Estimated by a model fitted to DFT

{"compound": "Cu(001) on HfSi(210)", "method": "estimated r²SCAN+rVV10", "remark": "this method has passed no lab check, and failed one on pairs that react", "work of separation [J/m²]": 3.21}
{"compound": "Sb(0001) on NiGe(111)", "method": "estimated r²SCAN+rVV10", "remark": "this method has passed no lab check, and failed one on pairs that react", "work of separation [J/m²]": 0.85}
{"compound": "Cmmm Nb5B6(010)/I4/mcm Zr2Si(101) stack", "method": "estimated r²SCAN+rVV10", "work of separation [J/m²]": 4.11}
{"compound": "R-3m PtCoO2(01-12)/I-42d CuAlS2(110) stack", "method": "estimated r²SCAN+rVV10", "remark": "this method failed a lab check: work of separation", "work of separation [J/m²]": 1.14}
{"compound": "Pm-3m NdCd(110)/Pm-3m Ca3BiN(110) stack", "method": "estimated r²SCAN+rVV10", "remark": "this method failed a lab check: work of separation", "work of separation [J/m²]": 1.33}
{"compound": "P6_3mc AlN(11-20)/Pnma Ca2SiO4(010) stack", "method": "estimated r²SCAN+rVV10", "work of separation [J/m²]": 1.64}
{"compound": "Pm-3m HoRh(100)/R3m GeTe(11-20) stack", "method": "estimated r²SCAN+rVV10", "remark": "this method failed a lab check: work of separation", "work of separation [J/m²]": 2.85}
{"compound": "Cmmm Nb5B6(010) on Fd-3m Ge(100)", "method": "estimated r²SCAN+rVV10", "remark": "this method failed a lab check: work of separation", "work of separation [J/m²]": 3.21}